# Neural-network predictions for possibly hypothetical materials (not calculations)

Re₂P/BP (110) metal-semiconductor junction by ML-r2SCAN with HSE06 band edges (remark: this method failed a lab check) → electron barrier height 1.26 eV
PdH/Cd₂SeTe (001) metal-semiconductor junction by ML-r2SCAN with HSE06 band edges (remark: this method failed a lab check) → electron barrier height 0.08 eV